{"compound": "amorphous Si0.53Al0.35Ti0.12O1.327N0.332", "method": "an ML model of a learned potential", "ρ_mass [g/cc]": 2.71}
{"compound": "amorphous (Al2O3)0.491(Ta2O5)0.295(SiO2)0.214", "method": "an ML model of a learned potential", "ρ_mass [g/cc]": 4.62}
{"compound": "amorphous As36Sb11Se53 (at.%)", "method": "an ML model of a learned potential", "ρ_mass [g/cc]": 4.50}
{"compound": "amorphous Ge29As16Te19Se36 (at.%)", "method": "an ML model of a learned potential", "ρ_mass [g/cc]": 4.61}
{"compound": "amorphous (SiO2)0.588(CaO)0.282(Ta2O5)0.13", "method": "an ML model of a learned potential", "ρ_mass [g/cc]": 3.94}
{"compound": "amorphous As93Mg7 oxide", "method": "an ML model of a learned potential", "ρ_mass [g/cc]": 3.50}
{"compound": "amorphous (SiO2)0.81(Y2O3)0.19", "method": "an ML model of a learned potential", "ρ_mass [g/cc]": 3.17}
{"compound": "amorphous Al41Si25Ta21Y13 oxide", "method": "an ML model of a learned potential", "ρ_mass [g/cc]": 4.21}
{"compound": "amorphous (La2O3)0.311(SiO2)0.519(Ta2O5)0.111(Y2O3)0.059", "method": "an ML model of a learned potential", "ρ_mass [g/cc]": 5.32}
{"compound": "amorphous Si9Sb5Te74S12 (at.%)", "method": "an ML model of a learned potential", "ρ_mass [g/cc]": 5.11}
{"compound": "amorphous Si45La26Sr22Ti7 oxide", "method": "an ML model of a learned potential", "ρ_mass [g/cc]": 4.09}
{"compound": "amorphous Al0.57Si0.43O0.858N0.572", "method": "an ML model of a learned potential", "ρ_mass [g/cc]": 2.86}